Approximate values from a learned model for possibly hypothetical materials

[ML-r²SCAN+rVV10] (001)-oriented CsSi27Sb3 surface (Pmma): valence band maximum below the vacuum level = 1.97 eV
[ML-HSE06 with spin-orbit coupling] SrCa2As2 (P-4n2): predicted energy gap = 2.11 eV
[ML-r²SCAN+rVV10] amorphous Hf85Ti15 oxynitride with 47% N (remark: a learned potential made the glass): energy of formation ΔE_f = -2.72 eV atom⁻¹
[ML-HSE06] LiCaPaS4 (Imma), chlorine substitutional on sulfur (ClS) (remark: further charges may be stable): (+1/0) CTL above the VBM = 2.26 eV
[ML-HSE06+SOC] InxGa1−xN (x = 0.1875)–AlN heterointerface, (0001) orientation, at the in-plane lattice constant of GaN (remark: this method failed a lab check): conduction-band edge of AlN above that of In0.1875Ga0.8125N = 1.72 eV
[ML-r²SCAN] V6ZnSn (Pmm2): bare plasma frequency ω_pl = 1.68 eV
[ML-r²SCAN] Na4Sc14Se14S7 (Fdd2): shear modulus = 36.3 GPa
[ML-r²SCAN] CsPbF3 (Pm-3m), (100) surface: valence band maximum below the vacuum level = 4.71 eV
[ML-r²SCAN+U] SrNi2V2O8 (I41cd) (remark: without LO-TO splitting): ω_max(Γ) = 937 cm⁻¹
[ML-r²SCAN] (510)-oriented MnPd2Ag surface (Pnnm): work function φ = 4.55 eV
[ML-r²SCAN] La2AgPO2 (C2/m) (remark: without LO-TO splitting): ω_max(Γ) = 477 cm⁻¹
[an ML model of a dielectric-dependent hybrid+SOC] β-(InxGa1−x)2O3 (x = 0.25)–β-Al0.25In0.25Ga1.5O3 heterointerface, (001) orientation, at the in-plane lattice constant of β-AlGaO3 (remark: this method failed a lab check): valence-band edge of β-In0.5Ga1.5O3 above that of β-Al0.25In0.25Ga1.5O3 = 0.14 eV
[ML-r²SCAN+rVV10 with HSE06 band edges] monolayer MoSi2N4 contacted by Ir(110) (remark: this method failed a lab check): n-SBH = 0.28 eV
[ML-HSE06] BaSe3 (P21212), (001) surface, from the bulk band edges: valence band maximum below the vacuum level = 6.12 eV
[ML-r²SCAN] matlockite-type CaHBr: electron effective mass m* = 0.58 m_0
[ML-r²SCAN] Na2ZrWN4 (I-4): ΔE_f = -0.93 eV atom⁻¹